Rough figures, taken from calculations and perturbed at random

| Compound | Space group | System | Theory | Remark | Charge-state transition level (−4/−3) referenced to the VBM [eV] |
|---|---|---|---|---|---|
| β-gallium sesquioxide | C2/m | lithium-on-gallium substitution adjacent to a lithium-on-gallium substitution | approximate HSE06 | Li_Ga–Li_Ga(-4) may not be converged | 2.89 |